Ti5La4Te3O24 (space group P1); ML-r²SCAN; bulk elastic modulus 111 GPa
AlGaN2(10-10) contacted by Hf; ML-r²SCAN; interface energy per unit area -2.17 J/m²
Si/Si1−xGex (x = 0.21875) interface, coherently strained to (001)-oriented Si0.5Ge0.5; ML-HSE06 with spin–orbit coupling (remark: this method failed a lab check); valence band offset of Si with respect to Si0.78125Ge0.21875 -0.10 eV
BiFeAl2Mn (space group Cmmm); ML-r²SCAN; formation energy per atom -0.03 eV per atom
NbHfMg2O6 (space group P2_1/m); ML-r2SCAN+U; conduction-band effective mass 2.45 m_e
Tm2BaO4 (space group Pnma), H in an interstitial position (H_i); an ML model of the study of a defect (r2SCAN, against HSE06's band edges) (remark: further charges may be stable); mid-gap defect formation energy in the most favourable chemical-potential limit 0.66 eV
stack with Hf oxide between amorphous SiO2 and amorphous HfO2; ML-r²SCAN (remark: a learned potential made the glass; this method failed a lab check; the HfO2 is largely crystalline); threshold voltage shift -0.171 V
PdY4O3 (space group I4/mmm); ML-r2SCAN+rVV10; modulus of elasticity in shear 61 GPa